Neural-network predictions for known or invented materials.

When Ge-site vanadium in ordered Ge0.1875Si0.8125 (P1) is calculated with ML-DD-RSH-CAM (remark: further charges may be stable), the (1+/0) thermodynamic transition level above the valence band edge is 0.0 eV.